Rough figures, taken from calculations and perturbed at random

alpha-quartz SiO2, nearest-neighbor C(Si)–V(Si) pair; approximate HSE06 (remark: C_Si–v_Si(-3) may not be converged; C_Si–v_Si can rearrange into a lower defect; v_Si(-3) may not be converged); complex binding energy (positive = bound) for C(Si)^{0} + V(Si)^{3-} -> (C(Si)–V(Si))^{3-} 1.17 eV
w-AlN, nearest-neighbor Sc(Al)–V(Al) pair; approximate HSE06 (remark: Sc_Al–v_Al can rearrange into a lower defect; v_Al can rearrange into a lower defect); complex binding energy (positive = bound) for Fermi level at the conduction band minimum 0.32 eV
bixbyite In2O3, nearest-neighbor C(O)–Zr(In) pair; approximate HSE06; complex binding energy (positive = bound) for C(O)^{2+} + Zr(In)^{+} + 3 e⁻ -> (C(O)–Zr(In))^{0} -0.2 eV
monoclinic HfO2, nearest-neighbor C(O)–La(Hf) pair; approximate HSE06; complex binding energy (positive = bound) for C(O)^{2-} + La(Hf)^{-} -> (C(O)–La(Hf))^{3-} -0.5 eV
2H-MoS2, nearest-neighbor C(S)–V(S) pair; approximate HSE06; complex binding energy (positive = bound) for C(S)^{-} + V(S)^{-} -> (C(S)–V(S))^{2-} 0.66 eV
rutile TiO2 [P42/mnm], vacancy of O next to interstitial H; approximate HSE06 (remark: sensitive to the host's soft mode; the atom fills the vacancy); complex binding energy (positive = bound) for V(O)^{0} + H(i)^{0} -> (V(O)–H(i))^{0} 1.12 eV
argutite (GeO2), nearest-neighbor As(Ge)–V(Ge) pair; approximate HSE06 (remark: the host may rearrange around As_Ge–v_Ge(0); As_Ge–v_Ge can rearrange into a lower defect; the host may rearrange around v_Ge(-1); v_Ge can rearrange into a lower defect); complex binding energy (positive = bound) for As(Ge)^{+} + V(Ge)^{-} -> (As(Ge)–V(Ge))^{0} 1.17 eV
MgO [Fm-3m], F on O's site next to N on O's site; approximate HSE06; complex binding energy (positive = bound) for neutral pair from neutral constituents 4.81 eV
alpha-Al2O3 [R-3c], Cl on O's site next to interstitial H; approximate HSE06; complex binding energy (positive = bound) for neutral pair from neutral constituents 3.59 eV
tetragonal SrTiO3, nearest-neighbor La(Sr)–H(i) pair; approximate HSE06 (remark: sensitive to the host's soft mode; the perfect host can distort, which the reference lacks); complex binding energy (positive = bound) for neutral pair from neutral constituents -0.1 eV
wurtzite GaN, nearest-neighbor Fe(Ga)–Si(Ga) pair; approximate HSE06; complex binding energy (positive = bound) for Fe(Ga)^{-} + Si(Ga)^{+} -> (Fe(Ga)–Si(Ga))^{0} 1.24 eV
B4 ZnO, nearest-neighbor Ag(Zn)–F(O) pair; approximate HSE06; complex binding energy (positive = bound) for Fermi level in the middle of the gap 1.16 eV